ML estimates for real and hypothetical materials (not first-principles results)

amorphous Ti40Zr39Hf21 oxide
functional: ML-r2SCAN+rVV10
remark: a learned potential made the glass
material density: 5.80 g/cc

amorphous HfAlZrON (25.6 at.% Hf, 5.4 at.% Al, 5 at.% Zr, 53.1 at.% O and 10.9 at.% N)
functional: ML-r2SCAN+rVV10
remark: a learned potential made the glass
material density: 8.40 g/cc

amorphous Ti60Li28Si12 oxide
functional: ML-r2SCAN+rVV10
remark: a learned potential made the glass
material density: 3.42 g/cc

amorphous Ga-Se-S (33 at.% Se and 27 at.% S, balance Ga)
functional: ML-r2SCAN+rVV10
remark: a learned potential made the glass
material density: 4.21 g/cc

amorphous zirconium lanthanum hafnium oxide (Zr$_{0.46}$La$_{0.27}$Hf$_{0.27}$O$_{1.865}$)
functional: ML-r2SCAN+rVV10
remark: a learned potential made the glass
material density: 6.73 g/cc

amorphous Te-Sb-S-Si (27 at.% Sb, 9 at.% S and 6 at.% Si, balance Te)
functional: ML-r2SCAN+rVV10
remark: a learned potential made the glass
material density: 5.35 g/cc

amorphous Al46Zr30Hf24 oxide
functional: ML-r2SCAN+rVV10
remark: a learned potential made the glass
material density: 5.71 g/cc

amorphous ZrLuAlON (22.1 at.% Zr, 10.3 at.% Lu, 4.4 at.% Al, 56.8 at.% O and 6.3 at.% N)
functional: ML-r2SCAN+rVV10
remark: a learned potential made the glass
material density: 6.38 g/cc

amorphous La oxynitride with 44% N
functional: ML-r2SCAN+rVV10
remark: a learned potential made the glass
material density: 6.03 g/cc

amorphous BAlSiON (21.7 at.% B, 18.4 at.% Al, 1.7 at.% Si, 47.8 at.% O and 10.5 at.% N)
functional: ML-r2SCAN+rVV10
remark: a learned potential made the glass
material density: 2.51 g/cc

amorphous lanthanum phosphorus hafnium oxide (La$_{0.69}$P$_{0.24}$Hf$_{0.07}$O$_{1.775}$)
functional: ML-r2SCAN+rVV10
remark: a learned potential made the glass
material density: 5.77 g/cc

amorphous Sb34Ge39Se27
functional: ML-r2SCAN+rVV10
remark: a learned potential made the glass
material density: 5.40 g/cc

amorphous barium tungsten oxide (Ba$_{0.73}$W$_{0.27}$O$_{1.54}$)
functional: ML-r2SCAN+rVV10
remark: a learned potential made the glass
material density: 5.82 g/cc

amorphous Te-Fe-Sn-Se (25 at.% Fe, 19 at.% Sn and 7 at.% Se, balance Te)
functional: ML-r2SCAN+rVV10
remark: a learned potential made the glass
material density: 5.87 g/cc

amorphous SiYON (26.1 at.% Si, 16 at.% Y, 21.4 at.% O and 36.5 at.% N)
functional: ML-r2SCAN+rVV10
remark: a learned potential made the glass
material density: 3.93 g/cc

amorphous Ge-Te-Se-Zn (35 at.% Te, 18 at.% Se and 11 at.% Zn, balance Ge)
functional: ML-r2SCAN+rVV10
remark: a learned potential made the glass
material density: 5.19 g/cc

amorphous Si24Se65S11
functional: ML-r2SCAN+rVV10
remark: a learned potential made the glass
material density: 3.31 g/cc

amorphous indium gallium germanium oxide (In$_{0.6}$Ga$_{0.25}$Ge$_{0.15}$O$_{1.575}$)
functional: ML-r2SCAN+rVV10
remark: a learned potential made the glass
material density: 6.16 g/cc

amorphous boron silicon germanium oxide (B$_{0.63}$Si$_{0.2}$Ge$_{0.17}$O$_{1.685}$)
functional: ML-r2SCAN+rVV10
remark: a learned potential made the glass
material density: 2.28 g/cc

amorphous SiAlON (25.6 at.% Si, 11 at.% Al, 55.2 at.% O and 8.3 at.% N)
functional: ML-r2SCAN+rVV10
remark: a learned potential made the glass
material density: 2.54 g/cc

amorphous germanium indium tellurium oxide (Ge$_{0.46}$In$_{0.34}$Te$_{0.2}$O$_{1.83}$)
functional: ML-r2SCAN+rVV10
remark: a learned potential made the glass
material density: 5.36 g/cc

amorphous Al59La33Co8 oxide
functional: ML-r2SCAN+rVV10
remark: a learned potential made the glass
material density: 4.59 g/cc

Zr-Ni glass (37 at.% Ni, balance Zr)
functional: ML-r2SCAN
remark: a learned potential made the glass
material density: 7.21 g/cc

amorphous IGZO (Ga:Zn:In = 38:39:23)
functional: ML-r2SCAN+rVV10
remark: a learned potential made the glass
material density: 5.76 g/cc